- melt-quenched amorphous 59.2SnO2·28.2In2O3·12.7Ga2O3: ML-r²SCAN+rVV10 (remark: a learned potential made the glass) dens. 6.5 g/cm^3
- Y4GeAs2Se (P2/m), arsenic–germanium anti-site defect pair, charge: 0: ML-r²SCAN+rVV10 total energy change on exchanging the positions of two nearby atoms 0.1 eV